Machine-learning estimates, not calculations

{"compound": "monoclinic ZrO2", "system": "Mg on Zr's site next to Zn on Zr's site", "method": "ML-predicted HSE06", "remark": "shallow levels aren't counted", "-2/-4 level relative to the VBM [eV]": 2.07}
{"compound": "α-quartz SiO2", "space_group": "P3221", "system": "Sr_Si-V_O pair", "method": "ML-predicted HSE06", "remark": "shallow levels aren't counted", "-1/-2 level, VBM-referenced [eV]": 5.34}
{"compound": "zinc-blende ZnS", "system": "Sr on Zn's site next to interstitial Co", "method": "ML-predicted HSE06", "remark": "shallow levels aren't counted", "(+1/0) level measured from the valence band maximum [eV]": 3.1}
{"compound": "monoclinic HfO2", "system": "Sr_Hf substitutional defect adjacent to the Mn_i defect", "method": "ML-HSE06", "remark": "shallow levels aren't counted", "position of the 0/-1 level above the VBM [eV]": 3.24}
{"compound": "fluorite CeO2", "system": "Fe on Ce's site next to Sc on Ce's site", "method": "ML-HSE06", "remark": "shallow levels aren't counted", "location of ε(+2/+1) above the valence band edge [eV]": 0.68}
{"compound": "ZrSiO4", "space_group": "I41/amd", "system": "Lu at a Zr site next to Sn on the Si site", "method": "surrogate HSE06", "remark": "shallow levels aren't counted", "(0/-1) level measured from the valence band maximum [eV]": 0.46}
{"compound": "wurtzite AlN", "space_group": "P63mc", "system": "nearest-neighbour pair of a single Sn atom replacing Al and I at a site normally held by N", "method": "ML-HSE06", "remark": "shallow levels aren't counted", "0/-1 level relative to the VBM [eV]": 4.9}
{"compound": "4H-SiC", "space_group": "P63mc", "system": "S on C's site next to interstitial Cu", "method": "ML-estimated HSE06", "remark": "shallow levels aren't counted", "transition level above valence band (+3/+1) [eV]": 1.48}
{"compound": "θ-Al2O3", "system": "F_i defect and substitutional As on the O site side by side", "method": "ML-HSE06", "remark": "shallow levels aren't counted", "+2/+1 level, VBM-referenced [eV]": 1.77}
{"compound": "silicon", "system": "single Cu interstitial next to one Co atom in an interstitial position", "method": "estimated HSE06", "remark": "shallow levels aren't counted", "ε(+2/+1) referenced to the valence band edge [eV]": 0.55}
{"compound": "cubic Y2O3", "space_group": "Ia-3", "system": "C occupying one O site in the first coordination shell of one Ta atom in place of a host Y atom", "method": "estimated HSE06", "remark": "shallow levels aren't counted", "ε(+3/+2) referenced to the valence band edge [eV]": 2.43}
{"compound": "zinc-blende InP", "space_group": "F-43m", "system": "nearest-neighbor pair of a fluorine atom occupying a phosphorus site and arsenic substituting for indium", "method": "ML-predicted HSE06", "remark": "shallow levels aren't counted", "E(+1/0) − E_VBM [eV]": 1.01}
{"compound": "wurtzite GaN", "system": "F at an interstitial site and Y on the Ga sublattice on neighbouring sites", "method": "surrogate HSE06", "remark": "shallow levels aren't counted", "location of ε(+1/0) above the valence band edge [eV]": 0.62}
{"compound": "quartz-type GeO2", "system": "F-on-O substitution in the first coordination shell of Mg substituting for Ge", "method": "ML-predicted HSE06", "remark": "shallow levels aren't counted", "transition level above valence band (+1/0) [eV]": 1.83}
{"compound": "β-Ga2O3", "space_group": "C2/m", "system": "Li on Ga's site next to Sc on Ga's site", "method": "ML-predicted HSE06", "remark": "shallow levels aren't counted", "transition level above valence band (-1/-2) [eV]": 1.64}
{"compound": "InGaZnO4", "space_group": "P2/m", "system": "Ca_In-Hf_In complex, an ordered alloy", "method": "ML-HSE06", "remark": "shallow levels aren't counted", "transition level above valence band (+1/0) [eV]": 0.16}